Estimates for ideal, clean interfaces

Within ML-r2SCAN+rVV10, PbBrF(001) [P4/nmm]/CdSe(110) [F-43m] is found to have a work of separation W_sep of 0.32 J m-2.
Sc₂C(01-11) [P-3m1]/GaN(110) [F-43m] was studied in ML-r2SCAN+rVV10 (remark: this method failed a lab check: work of separation), where its work of separation W_sep equals 2.78 J m-2.
Within ML-r2SCAN+rVV10, MgSe₂(100) [Pa-3]/PbClF(001) [P4/nmm] is found to have a work of separation W_sep of 0.25 J m-2.
Within ML-r2SCAN+rVV10, YPt₃(110) [Pm-3m]/LaNi₂(110) [Fd-3m] is found to have a work of separation W_sep of 3.98 J m-2.
Rb₂S(110) [Fm-3m]/CaSnO₃(001) [Pnma] was studied in ML-r2SCAN+rVV10, where its work of separation W_sep equals 0.91 J m-2.
Within ML-r2SCAN+rVV10, ZnS(111)B [F-43m]/Ca₂AsI(0001) [R-3m] is found to have a work of separation W_sep of 0.22 J m-2.
C2/m AlNbO4(110) on P21/m ZrS3(001) was studied in ML-r2SCAN+rVV10, where its work of separation W_sep equals 0.38 J m-2.
Hf₃AlN(001) [Cmcm]/K₂SO₄(100) [Pnma] was studied in ML-r2SCAN+rVV10 (remark: this method failed a lab check: work of separation), where its work of separation W_sep equals 0.77 J m-2.
Within ML-r2SCAN+rVV10, Ag₂SiO₃(001) [P2₁2₁2₁]/ZrO₂(111) [Fm-3m] is found to have a work of separation W_sep of 0.62 J m-2.
MgTe₂O₅(110) [Pbcn]/Sc₂Te₃(001) [Fddd] was studied in ML-r2SCAN+rVV10, where its work of separation W_sep equals 0.72 J m-2.
Within ML-r2SCAN+rVV10, P2/c ZnWO4(110) on F-43m BN(110) is found to have a work of separation W_sep of 0.85 J m-2.
Within ML-r2SCAN+rVV10, KN₃(112) [I4/mcm]/LiF(100) [Fm-3m] is found to have a work of separation W_sep of 0.39 J m-2.